Output of a DFT surrogate for possibly hypothetical materials:

ML-DFT-HSE06 predicts that CuKF3 in I4/mcm, no. 140 has an optical permittivity ε_opt of 2.33.
ML-r2SCAN+U and HSE06 predicts that MgTiC2O6 in R-3, no. 148 has an optical permittivity ε_opt of 3.18.